Machine-learning estimates, not calculations

Pm-3m YbHg(100) on P4/mmm CoPt(001)
functional: ML-r²SCAN+rVV10
work of separation: 3.19 J/m²

VRh3(100) (Pm-3m)/FeSe2(101) (Pnnm)
functional: ML-r²SCAN+rVV10
remark: this method failed a lab check: work of separation
work of separation: 2.76 J/m²

Sr3P4(100) (Fdd2)/Ba2SnO4(001) (I4/mmm)
functional: ML-r²SCAN+rVV10
work of separation: 0.57 J/m²

Mo2B(101) (I4/mcm)/Ag3Sn(001) (Pmmn)
functional: ML-r²SCAN+rVV10
work of separation: 2.82 J/m²

HoTl(110) (Pm-3m)/Y2O3(110) (Ia-3)
functional: ML-r²SCAN+rVV10
remark: this method failed a lab check: work of separation
work of separation: 1.96 J/m²

CdSnAs2(101) (I-42d)/BaZnO2(10-10) (P3121)
functional: ML-r²SCAN+rVV10
work of separation: 0.98 J/m²

Pm-3m FeNi3(100) on Pm-3m Sr3SnO(110)
functional: ML-r²SCAN+rVV10
work of separation: 1.52 J/m²

SiO2(001) (I-42d)/Ca3BiN(100) (Pm-3m)
functional: ML-r²SCAN+rVV10
work of separation: 3.16 J/m²

Pm-3m LaB6(111) on P63/mmc K3Sb(0001)
functional: ML-r²SCAN+rVV10
remark: this method failed a lab check: work of separation
work of separation: 0.97 J/m²

YAg(100) (Pm-3m)/NbTe2(10-1) (C2/m)
functional: ML-r²SCAN+rVV10
work of separation: 1.84 J/m²

ScGe(010) (Cmcm)/FeCo(110) (Pm-3m)
functional: ML-r²SCAN+rVV10
work of separation: 2.84 J/m²

CoSi(110) (P213)/LaYO3(001) (Pnma)
functional: ML-r²SCAN+rVV10
remark: this method failed a lab check: work of separation
work of separation: 1.82 J/m²

NiGe(001) (Pnma)/BiGaO3(001) (Pcca)
functional: ML-r²SCAN+rVV10
remark: this method failed a lab check: work of separation
work of separation: 1.05 J/m²

Mo3Si(110) (Pm-3n)/MnPd(001) (P4/mmm)
functional: ML-r²SCAN+rVV10
work of separation: 4.46 J/m²

Zn(0001) on a W-ended W2B(001) substrate
functional: ML-r²SCAN+rVV10
remark: this method has passed no lab check, and failed one on pairs that react
work of separation: 3.51 J/m²

TiSi2(010) (Fddd)/CaAgAs(10-10) (P-62m)
functional: ML-r²SCAN+rVV10
remark: this method failed a lab check: work of separation
work of separation: 1.96 J/m²

Bi4Se3(0001) (R-3m)/Cs2PtCl6(111) (Fm-3m)
functional: ML-r²SCAN+rVV10
remark: this method failed a lab check: work of separation
work of separation: 0.26 J/m²

LaN(100) (Fm-3m)/LiBr(100) (Fm-3m)
functional: ML-r²SCAN+rVV10
work of separation: 0.68 J/m²

SrAl4O7(100) (C2/c)/GeO2(100) (P42/mnm)
functional: ML-r²SCAN+rVV10
work of separation: 0.47 J/m²

Ni(001) on a WB(110) substrate
functional: ML-r²SCAN+rVV10
remark: this method has passed no lab check, and failed one on pairs that react
work of separation: 4.32 J/m²

P6/mmm VB2(10-11) on Im-3m Cr(111)
functional: ML-r²SCAN+rVV10
work of separation: 3.8 J/m²

Zn(0001) on BaSO4(100) (baryte structure)
functional: ML-r²SCAN+rVV10
remark: this method failed a lab check: a work of adhesion's change between two substrates
work of separation: 0.33 J/m²

Mo5Ge3(110) (I4/mcm)/Ag(110) (Fm-3m)
functional: ML-r²SCAN+rVV10
work of separation: 2.38 J/m²

Sr4P2O(001) (I4/mmm)/PdS2(001) (Pbca)
functional: ML-r²SCAN+rVV10
work of separation: 0.73 J/m²